According to an ML model of a learned potential, amorphous As67La33 oxide has a density of 4.6 g/cm³.